Surrogate-model predictions

Task: estimate the ML-estimated HSE06 result for As replacing a Te atom paired with a Mg atom occupying a Cd site in zinc-blende CdTe.
Answer: binding energy in the neutral charge state 0.2 eV